formula & space group & system & method & isotopically pure κ$_{ph}$ [W/m·K] \\
\hline
Mg$_{7}$Cd$_{2}$Sb$_{2}$P$_{4}$ & R-3 & evaluated at temperature T = 300 K & ML-r²SCAN+rVV10 & 1.31 \\